These calculated values have been blurred a little, so none is exact.

Entry for a Σ11(113) boundary in Cu with one C interstitial (site 1) per 2-fold supercell: approximate r2SCAN (Ansatz, on a learned potential's structure, coarse mesh) segregation energy per defect = -1.05 eV.
Checked the approximate r2SCAN (Ansatz, relaxing) segregation energy per defect for a Σ = 11 (113) CSL boundary in copper with C inserted in void 1 and S in place of the loosely packed Cu atom and got about -0.5 eV.
Modelling a 2-fold supercell of the Σ5(210) molybdenum grain boundary with oxygen in interstice 1, sulfur in interstice 2 and the host atom at the spacious site removed with approximate r2SCAN (Ansatz, on a learned potential's structure, mesh ang: 32), one finds that the segregation energy per defect is about -1.91 eV.
In the approximate r2SCAN (Ansatz, on a learned potential's structure, grain ang: 16, mesh ang: 24, relaxed ang: 11) description of a Σ19(331) grain boundary in Ir with O in hole 1, the segregation energy per defect is about -1.7 eV.
This section concerns a Σ = 5 (210) CSL boundary of Cu in its second atomic arrangement with S inserted in cavity no. 2, whose segregation energy per defect in approximate DFT (r2SCAN) is about -1.24 eV.
